Q: What does ML-optB86b-vdW give for Tb₈Lu₄Mg₃Ge₁₂ (No. 12) (remark: 4f levels left out)?
A: The predicted band gap is 0.0 eV.

Q: What does ML-DFT-r2SCAN give for La₄P₃ (No. 220)?
A: The predicted band gap is 0.0 eV.